Estimates for ideal, clean interfaces

film of Ba2ZnAs2(010) on CrSi2(10-10)
functional: surrogate r2SCAN+rVV10
work of separation: 1.3 J/m²

Pm-3m YAg(111) on Pnma Ru4Si3(010)
functional: surrogate r2SCAN+rVV10
work of separation: 2.8 J/m²

film of cubic TaN(100) on ZnGa2Se4(001)
functional: surrogate r2SCAN+rVV10
remark: this method failed a lab check: work of separation
work of separation: 1.5 J/m²

Rh(111) on a CdF2(110) substrate
functional: surrogate r2SCAN+rVV10
remark: this method failed a lab check: a work of adhesion's change between two substrates
work of separation: 1.2 J/m²